Approximate values from a learned model for possibly hypothetical materials (not simulated directly):

Cs2CaThH8 (space group I-4m2) / ML-DFT-HSE06 / predicted band gap: 3.47 eV